Task: estimate the ML-r2SCAN + SOC result for BNiO(PO4) [Pnma].
Answer: CB spin splitting 0.0 meV

Task: estimate the ML-r2SCAN + SOC result for monoclinic LuCuW2O8 [P2/c, no. 13].
Answer: CB spin splitting 0.0 meV

Task: estimate the ML-r2SCAN + SOC result for rhombohedral ordered Cs0.25K0.75NO3 [R32, no. 155].
Answer: CB spin splitting 0.0 meV

Task: estimate the ML-r2SCAN + SOC result for Na3AlAs2 [P2/c].
Answer: CB spin splitting 0.0 meV

Task: estimate the ML-r2SCAN + SOC result for cubic C2Sc2O7 [Fd-3m, no. 227].
Answer: CB spin splitting 0.0 meV

Q: What does ML-r2SCAN + SOC give for rhombohedral LiBiSeS [R3m, no. 160]?
A: The CB spin splitting is 13.0 meV.

Q: What does ML-r2SCAN + SOC give for Ca2Sb2O7 [C2/m]?
A: The CB spin splitting is 0.0 meV.

Task: estimate the ML-r2SCAN + SOC result for triclinic KPbF5 [P-1, no. 2].
Answer: CB spin splitting 0.0 meV

Task: estimate the ML-r2SCAN + SOC result for TlCrP2Se6 [P21/c].
Answer: CB spin splitting 0.0 meV

Q: What does ML-r2SCAN + SOC give for orthorhombic CeS3 [Cmcm, no. 63]?
A: The CB spin splitting is 0.0 meV.

Q: What does ML-r2SCAN + SOC give for triclinic C6H8ClMgO2 [P-1, no. 2]?
A: The CB spin splitting is 0.0 meV.

Q: What does ML-r2SCAN + SOC give for triclinic C14H16F2O2 [P-1, no. 2]?
A: The CB spin splitting is 0.0 meV.

Q: What does ML-r2SCAN + SOC give for monoclinic V2MoO8 [Cm, no. 8]?
A: The CB spin splitting is 0.0 meV.

Q: What does ML-r2SCAN + SOC give for tetragonal BaAu2O4 [I41/a, no. 88]?
A: The CB spin splitting is 0.0 meV.

Task: estimate the ML-r2SCAN + SOC result for trigonal La6SrGe2Se14 [P3, no. 143].
Answer: CB spin splitting 0.2 meV

Task: estimate the ML-r2SCAN + SOC result for RbTbCdCl6 [P-31c].
Answer: CB spin splitting 0.0 meV